Surrogate-model predictions

wurtzite BeO, single C atom replacing O adjacent to Ba occupying one Be site by ML-estimated HSE06 => fixed-charge binding energy for Ba_Be(0) + C_O(-2) → Ba_Be–C_O(-2) 0.87 eV
wurtzite GaN, P-on-Ga substitution and the Cl-on-N substitution side by side by surrogate HSE06 => binding energy (positive if they attract) (Cl_N(+2) + P_Ga(+2) → Cl_N–P_Ga(+4)) -1.93 eV
ferroelectric orthorhombic HfO2, V_Hf-N_i complex by ML-estimated HSE06 => binding energy of the +2 complex 4.09 eV
HfZrO4 (space group Pc), Zn at a site normally held by Zr paired with substitutional Ta on the Hf site at nearest-neighbour distance, an ordered alloy by surrogate HSE06 => binding energy evaluated at mid-gap 0.58 eV
SnO2, Sb_i with charge -1, rutile by surrogate HSE06 => hopping barrier for long-range diffusion 0.69 eV
sinoite (Si2N2O), boron replacing a silicon atom next to substitutional yttrium on the silicon sublattice by surrogate HSE06 => complex binding energy for total charge +1 1.41 eV
cubic Y2O3 (space group Ia-3), Nb on Y's site next to interstitial Li by ML-estimated HSE06 => complex binding energy with E_F at the conduction band's bottom 0.42 eV
SnO, C on interstitial sites with charge 0, tetragonal by surrogate r2SCAN => activation energy for migration 1.3 eV
diamond cubic Si, Au_Si-Be_i pair by surrogate HSE06 (remark: shallow levels aren't counted) => transition level above valence band (0/-1) 0.78 eV
zinc-blende GaSb, interstitial Ru atom, q = +2 by surrogate HSE06 => migration barrier 1.03 eV
monoclinic ZrO2, nearest-neighbour pair of one O atom in an interstitial position and Ga at a site normally held by Zr by surrogate HSE06 => pair binding energy at total charge -1 0.44 eV
crystalline InGaZnO4, with Ga and Zn ordered in rows, nearest-neighbor pair of W on the Ga site and a Sr atom occupying a Ga site by ML-estimated HSE06 (remark: shallow levels aren't counted) => thermodynamic charge transition level (+2/+1) from the valence band 2.4 eV
Ga2O3 (space group C2/m), K migration by the vacancy mechanism, β-phase, on Ga's site, paired with a vacancy of Ga, charge -5 by ML-estimated r2SCAN => migration energy 2.22 eV
wurtzite ZnO (space group P63mc), interstitial K beside a Fe_Zn substitution by ML-HSE06 => energy lowering upon pairing, Fe_Zn(+1) + K_i(+1) → Fe_Zn–K_i(+2) -0.45 eV
bixbyite In2O3 (space group Ia-3), Mn on In's site next to W on In's site by ML-estimated HSE06 => binding energy, neutral complex from neutral partners 0.24 eV
corundum (Al2O3), Mn on Al's site next to Ti on Al's site by ML-predicted HSE06 => binding energy of the neutral pair 1.45 eV
wurtzite AlN (space group P63mc), Ca_Al-Na_Al complex by ML-estimated HSE06 (remark: shallow levels aren't counted) => distance of the -2/-3 level below the conduction band 3.09 eV
beta-Si3N4, vacant N site in the first coordination shell of a single Re atom replacing Si by estimated HSE06 => binding energy in the neutral charge state 3.09 eV
rhombohedral LaAlO3 (space group R-3c), Ag in place of one Al atom paired with Mg in place of one La atom by estimated HSE06 (remark: shallow levels aren't counted) => +2/+1 thermodynamic level (from VBM) 0.14 eV
Ge-I, strontium replacing a germanium atom beside a silicon atom occupying a germanium site by ML-HSE06 => binding energy with the Fermi level at the valence band's top 0.22 eV
α-quartz SiO2, complex of lithium substituting for silicon and lithium at a silicon site by estimated HSE06 (remark: shallow levels aren't counted) => -5/-6 thermodynamic level (from VBM) 5.68 eV
rutile TiO2, complex of interstitial Li and Mg at a site normally held by Ti at nearest-neighbour separation by ML-estimated HSE06 => neutral complex dissociation energy 3.03 eV
MgO (space group Fm-3m), Fe substituting Mg and migrating via a Mg vacancy [-1], rock-salt by surrogate r2SCAN => long-range migration barrier 2.28 eV
SiC, 0 state of vacancy-assisted Ru on Si sites (with V_Si), 4H by ML-predicted r2SCAN => hopping barrier for long-range diffusion 4.78 eV
tungstenite (WS2) (space group P63/mmc), F on S's site next to Y on W's site by ML-HSE06 => complex binding energy with E_F at the conduction band's bottom 1.34 eV
SiGe, ordered as zinc blende (the real alloy is random), first-neighbour pair formed by an extra Ni atom between lattice sites and the N interstitial by estimated HSE06 => neutral-state association energy 0.67 eV
GeO2, interstitial Y in charge state +3, α-quartz by ML-r2SCAN => hopping barrier for long-range diffusion 0.53 eV
cubic carbon (space group Fd3̄m), substitutional vanadium paired with substitutional beryllium by estimated DFT-HSE06 (remark: shallow levels aren't counted) => transition level above valence band (0/-1) 2.16 eV
hafnon, HfSiO4, nearest-neighbour pair of the N_O substitutional defect and Mo occupying one Hf site by ML-predicted HSE06 => binding energy of the complex formed via Mo_Hf(-1) + N_O(-1) → Mo_Hf–N_O(-2) -0.12 eV
zircon (O₄SiZr), F atom occupying an O lattice site complexed with interstitial vanadium by surrogate HSE06 => binding energy of the complex (isolated defects minus complex) for F_O⁺¹ + vanadiumᵢ⁰ ⇌ (F_O-vanadiumᵢ)⁺¹ 0.5 eV
ZB InP, complex of substitutional beryllium on the indium sublattice and fluorine replacing a phosphorus atom by ML-estimated HSE06 => binding energy (positive if they attract) (Be_In(-1) + F_P(+2) → Be_In–F_P(+1)) 1.13 eV
Au (space group Fm-3m), interstitial helium diffusion, fcc by estimated r2SCAN => migration barrier 0.16 eV